We used a machine-learned model to estimate what the named method would give for every value below; these are not calculations or measurements. Some random noise has been added.

Modelling one lithium atom in an interstitial position bound to a monovacancy with one In substituted in its first shell in diamond cubic silicon (remark: all defects neutral) with estimated hybrid DFT (HSE06), one finds that the interstitial trapping energy is 1.49 eV.
Property: binding energy of the complex (isolated defects minus complex) for neutral defects; system: the (Znᵢ + Hᵢ) complex in diamond cubic Si (No. 227); estimated hybrid DFT (HSE06) value: about 1.2 eV.
The estimated hybrid DFT (HSE06) data give the complex binding energy (neutral pair from neutral constituents, positive means attraction) for a Sc–Nb defect pair (Scᵢ–Nb_{Si}) in Si-I as 1.53 eV.
Based on estimated hybrid DFT (HSE06), the interstitial trapping energy for the complex formed when interstitial titanium joins a vacancy with four Bi on neighbouring lattice sites in diamond-cubic Ge (remark: all defects neutral) is estimated at about 0.89 eV.
The estimated hybrid DFT (HSE06) functional places the binding energy (positive if they attract) (between neutral defects) for a S interstitial defect next to Sr on a lattice site in diamond-cubic Ge at 1.9 eV.
Entry for Hf(i)-Mn(Ge) in α-germanium: estimated hybrid DFT (HSE06) pairing energy (neutral defects, energy cost of separating the pair) = 2.67 eV.
Question: For F in an interstitial position paired with Ni in an interstitial position in zinc-blende SiGe (F-43m, chemically ordered alloy), what is the binding energy Eb for neutral defects (positive if bound) in estimated hybrid DFT (HSE06)? Answer: 1.0 eV.
The entry for a complex of molybdenum at a substitutional site and aluminum at a substitutional site (Mo$_\text{Si}$–Al$_\text{Si}$) in Si records the estimated hybrid DFT (HSE06) association energy (neutral pair from neutral constituents, positive if bound) as 0.2 eV.
In the estimated hybrid DFT (HSE06) description of a vacancy with one C and one Al on neighbouring lattice sites in α-germanium (remark: all defects neutral), the cumulative binding energy is 0.81 eV.
Our estimated hybrid DFT (HSE06) estimate of the incremental binding energy (separate cluster and interstitial minus the combined complex, all neutral) for one tantalum atom in an interstitial position trapped by a vacancy decorated with two P on adjacent substitutional sites in diamond cubic Si (Fd-3m) is 2.8 eV.
For the binding energy of the complex (neutral pair from neutral constituents, positive = bound) for a zinc–zinc defect pair (Zn_Ge–Zn_i) in diamond-cubic Ge, the estimated hybrid DFT (HSE06) value is about 1.9 eV.
